Output of a DFT surrogate for materials that may not exist

With ML-r2SCAN+rVV10, we obtain for glassy Ge–Si–Se (38 at.% Ge, 21 at.% Si and 41 at.% Se) (remark: a learned potential made the glass) a volumetric mass density of 4.20 g/cm3.
Calculations on a rhombohedral ZnHgSeTe(11-20) slab (R3m) with ML-r²SCAN yield a VBM depth below vacuum of 5.43 eV.
Calculations on a neutral Se vacancy in SiSe (Cmc21) (Se-rich) with ML-HSE yield an E_form of 2.33 eV.
Calculations on the Mg(0001)–monolayer GeS interface with ML-r2SCAN+rVV10 yield an unrelaxed work of adhesion of 0.69 J m⁻².